Estimates from a network trained on simulations for real and hypothetical materials (not first-principles results)

monolayer ZrSe2 on ZrC(100)
functional: ML-r²SCAN+rVV10
unrelaxed work of adhesion: 0.80 J m-2

Au44Ge28Te13Se15 glass (at.%)
functional: ML-r²SCAN+rVV10
remark: a learned potential made the glass
mass density (ρ): 9.94 g/cm^3

InGaAs2 (112) [P-4m2] [zincblende (110)] covered by C (0001) [P6_3/mmc]
functional: ML-r²SCAN+rVV10 with HSE06 band edges
remark: this method failed a lab check
barrier height ΦBn: 0.12 eV

VN (100)/1L GeS
functional: ML-r²SCAN+rVV10
unrelaxed work of adhesion: 0.80 J m-2

Ca4Bi2S (space group I4/mmm)
functional: ML-r²SCAN+rVV10
me*: 0.31 m_e

ZrV4Zn2Ge (space group P4/mmm, tetragonal)
functional: ML-r2SCAN
unscreened plasma frequency: 2.33 eV

amorphous Al68Si32 oxynitride with 32% N
functional: ML-r²SCAN+rVV10
remark: a learned potential made the glass
modulus of elasticity in tension: 169 GPa

AlGe2As (space group R3m)
functional: ML-DD-r²SCANH with spin-orbit coupling
predicted band gap: 1.03 eV

SrMoO3F2 (space group P-1, triclinic)
functional: ML-r2SCAN
static dielectric constant ε0: 10.2

CuGaO2 (space group P63/mmc), (0001) surface
functional: ML-RPBE
ΔE_N (RPBE): 2.19 eV

Cu7Au (space group P4/mmm, tetragonal)
functional: ML-r²SCAN+rVV10
elastic shear modulus: 53 GPa

Al3NbO6 (space group R-3m, rhombohedral)
functional: ML-r2SCAN
predicted band gap: 1.11 eV

body-centered tetragonal indium metal, isolated Si solute atom
functional: ML-r2SCAN
E_sol relative to the pure solute element: 1.24 eV

ScHg2Ga3 (space group Cmcm), (010) surface
functional: ML-r2SCAN
r²SCAN adsorption energy of O: 0.48 eV

Dy2GaAg (space group P4/mbm, tetragonal), (110) facet
functional: ML-r2SCAN
work function φ: 3.53 eV

SiO2/HfO2 (amorphous, oxide dipole layer with Sn/Ga = 75/25)
functional: ML-r2SCAN
remark: a learned potential made the glass; this method failed a lab check; the HfO2 is largely crystalline
ΔVT: 0.019 V

SiO2–Al2O3–Y2O3 glass (72.6 mol% SiO2, 21.7 mol% Al2O3, 5.7 mol% Y2O3)
functional: ML-r2SCAN
remark: a learned potential made the glass
E_form: -3.05 eV per atom

MgO–SiO2–Ta2O5 glass (64.5 mol% MgO, 28 mol% SiO2, 7.5 mol% Ta2O5)
functional: an ML model of a learned potential
mass density (ρ): 3.88 g/cm^3

CrSe2 (space group P63/mmc), neutral Cr vacancy, Cr-rich
functional: ML-r²SCAN+rVV10
defect formation energy: 4.12 eV

amorphous Si49Mg43Sr8 oxide
functional: an ML model of a learned potential
mass density (ρ): 2.80 g/cm^3

MnRhBi2Sb (space group R-3m, rhombohedral)
functional: ML-HSE06
predicted band gap: 0.00 eV

Mg3BeS4 (space group P-43m, cubic), Li at the Be position
functional: ML-HSE06
remark: further charges may be stable
acceptor ionization energy (-1/0): 0.83 eV

Na2HgGeSeS3 (space group Cm, monoclinic), H at the S position
functional: ML-DD-RSH-CAM
remark: further charges may be stable
(0/+1) donor level above the valence band: 2.27 eV

AlSb (110) [F-43m] covered by V2C (010) [Pbcn]
functional: ML-r²SCAN+rVV10
remark: this method failed a lab check
separation work: 2.53 J m-2

CuTcGeMo (space group P-6m2, hexagonal)
functional: ML-r2SCAN
elastic shear modulus: 69 GPa

In0.375Al0.625As0.875P0.125/Hg0.1875Mg0.8125S0.75Te0.25 heterojunction, pseudomorphic on InP(001)
functional: ML-HSE06+SOC
remark: this method failed a lab check
VBO (In0.375Al0.625As0.875P0.125 − Hg0.1875Mg0.8125S0.75Te0.25): 0.76 eV

MnCoGe (space group P3m1)
functional: ML-r2SCAN
unscreened plasma frequency: 3.69 eV

Fr6AlSb3 (space group P-1, triclinic), Si at the Sb position, under the most favorable growth conditions for the defect
functional: ML-r²SCAN+rVV10 with HSE06 band edges
remark: further charges may be stable
formation energy for EF in the middle of the band gap: 1.23 eV

Y6Cu2Sn3B4 (space group Pca2_1, orthorhombic), (010) facet
functional: ML-r2SCAN
work function φ: 3.73 eV

F-43m NbFeSb(110) on P3121 Te(10-10)
functional: ML-r²SCAN+rVV10 with HSE06 band edges
VBO (NbFeSb − Te): -0.49 eV

amorphous As9Te91
functional: ML-r²SCAN+rVV10
remark: a learned potential made the glass
modulus of elasticity in tension: 18.9 GPa

YF3 (space group P-3c1), Zr on Y's site
functional: ML-HSE06
remark: further charges may be stable
(0/+1) donor level above the valence band: 7.44 eV